Learned estimates of DFT results for materials that may not exist.

Ca8Ga11Cu12Sn3Ru (P3m1)
functional: ML-r²SCAN
remark: probably metallic, and in good metals electrons carry most of the heat
lower limit of lattice thermal conductivity: 0.75 W/m-K

trigonal NbMgRh2Ga2 (P-3m1)
functional: ML-r²SCAN
remark: probably metallic, and in good metals electrons carry most of the heat
lower limit of lattice thermal conductivity: 1.0 W/m-K